Ba2AgCu3Ga4 (P-4m2) was studied in ML-r²SCAN, where its longitudinal acoustic velocity equals 3.44 km s⁻¹.
In6Sn5 (C2/m) was studied in ML-r²SCAN, where its L* (CIELAB colour) equals 92.8.